Machine-learning estimates, not calculations

ML-r²SCAN+rVV10 run on I4/m Nb4N5(100) on I4/mmm Th2N2Te(101) (remark: this method failed a lab check: work of separation) finished: ideal work of separation (W_sep) = 2.05 J/m2
ML-r²SCAN+rVV10 run on P4/nmm BaHCl(001) on Pm-3m BaZrO3(100) finished: ideal work of separation (W_sep) = 0.78 J/m2
ML-r²SCAN+rVV10 run on P6/mmm LaGa2 (10-12)/I4/mcm KInTe2 (110) interface (remark: this method failed a lab check: work of separation) finished: ideal work of separation (W_sep) = 1.23 J/m2
ML-r²SCAN+rVV10 run on P4/mmm FePt (001)/P4mm PbTiO3 (100) interface (remark: this method failed a lab check: work of separation) finished: ideal work of separation (W_sep) = 1.85 J/m2
ML-r²SCAN+rVV10 run on P4/mmm MnGa (001)/Im-3m Mo (111) interface finished: ideal work of separation (W_sep) = 4.37 J/m2
ML-r²SCAN+rVV10 run on Fm-3m LiF(100) on Cc Cu2SnS3(010) finished: ideal work of separation (W_sep) = 0.32 J/m2
ML-r²SCAN+rVV10 run on I4/mmm TiGa3(001) on P63/mmc Er(0001) finished: ideal work of separation (W_sep) = 3.16 J/m2
ML-r²SCAN+rVV10 run on P42/mnm RuO2(101) on P6/mmm FeSn(0001) finished: ideal work of separation (W_sep) = 3.48 J/m2
ML-r²SCAN+rVV10 run on R-3c AlF3 (01-12)/Pa-3 MgTe2 (100) interface finished: ideal work of separation (W_sep) = 1 J/m2
ML-r²SCAN+rVV10 run on Pm-3m YbHg (100)/Pnma Ir2Si (010) interface finished: ideal work of separation (W_sep) = 3.34 J/m2
ML-r²SCAN+rVV10 run on P6_3/mcm Hf5Ge3 (10-10)/Immm Nb3B4 (001) interface finished: ideal work of separation (W_sep) = 4.43 J/m2
ML-r²SCAN+rVV10 run on P2/c GdTaO4 (010)/I-42d CaGeN2 (110) interface finished: ideal work of separation (W_sep) = 1.56 J/m2
ML-r²SCAN+rVV10 run on Fm-3m Pd (111)/P2_1 HfZrO4 (001) [ferroelectric hafnia (100)] interface (remark: this method failed a lab check: work of separation) finished: ideal work of separation (W_sep) = 1.41 J/m2
ML-r²SCAN+rVV10 run on P-3m1 Mg3Sb2 (10-11)/Immm Na2PtO2 (001) interface finished: ideal work of separation (W_sep) = 0.91 J/m2
ML-r²SCAN+rVV10 run on Fd-3m LaRu2(111) on F-43m CdTe(111)B (remark: this method failed a lab check: work of separation) finished: ideal work of separation (W_sep) = 2 J/m2
ML-r²SCAN+rVV10 run on Immm Na2PtO2(010) on Fm-3m NaF(100) finished: ideal work of separation (W_sep) = 0.78 J/m2
ML-r²SCAN+rVV10 run on Fd-3m Ge (100)/Cmme Pb2OClF (010) interface finished: ideal work of separation (W_sep) = 0.69 J/m2
ML-r²SCAN+rVV10 run on P6/mmm MgB2(10-11) on Fm-3m CaF2(110) (remark: this method failed a lab check: work of separation) finished: ideal work of separation (W_sep) = 0.66 J/m2
ML-r²SCAN+rVV10 run on R-3m NaErS2 (10-14)/Aem2 Bi2TeO5 (100) interface finished: ideal work of separation (W_sep) = 0.65 J/m2
ML-r²SCAN+rVV10 run on P4/mbm Nb3B2(110) on Pnma LaGaO3(001) (remark: this method failed a lab check: work of separation) finished: ideal work of separation (W_sep) = 2.84 J/m2
ML-r²SCAN+rVV10 run on Fm-3m KCl(110) on I4/mmm OsAl2(001) finished: ideal work of separation (W_sep) = 0.46 J/m2
ML-r²SCAN+rVV10 run on I4/mmm HfH2 (112)/Pm-3m ZrRu (100) interface finished: ideal work of separation (W_sep) = 4.05 J/m2
ML-r²SCAN+rVV10 run on Pm-3m RbCaF3 (110)/Imma Zn2SnO4 (100) [spinel (110)] interface finished: ideal work of separation (W_sep) = 1.44 J/m2
ML-r²SCAN+rVV10 run on Pm-3n V3Sn (111)/R-3m PtTe (0001) interface finished: ideal work of separation (W_sep) = 2.45 J/m2
ML-r²SCAN+rVV10 run on F-43m BN (100)/R-3m B (01-12) interface finished: ideal work of separation (W_sep) = 3.55 J/m2
ML-r²SCAN+rVV10 run on Fm-3m Rh (111)/Cmc2_1 Ge2ON2 (010) interface (remark: this method failed a lab check: work of separation) finished: ideal work of separation (W_sep) = 2.47 J/m2
ML-r²SCAN+rVV10 run on P-62m Pt2Ge (10-10)/Fd-3m YPt2 (100) interface finished: ideal work of separation (W_sep) = 3.62 J/m2
ML-r²SCAN+rVV10 run on Im-3m W(110) on I4/mmm La2BiO2(103) finished: ideal work of separation (W_sep) = 1.95 J/m2
ML-r²SCAN+rVV10 run on P6_3/mcm Hf5Ge3 (10-10)/P2_1/c Sr2B2O5 (001) interface (remark: this method failed a lab check: work of separation) finished: ideal work of separation (W_sep) = 1.81 J/m2
ML-r²SCAN+rVV10 run on P42/mnm MgF2(110) on I4/mmm K2MgH4(001) finished: ideal work of separation (W_sep) = 0.4 J/m2
ML-r²SCAN+rVV10 run on Fm-3m NiSi2(110) on Pa-3 SrN2O6(110) (remark: this method failed a lab check: work of separation) finished: ideal work of separation (W_sep) = 0.78 J/m2
ML-r²SCAN+rVV10 run on P4_2/mnm RuO2 (110)/Fm-3m ZrN (100) interface finished: ideal work of separation (W_sep) = 3.65 J/m2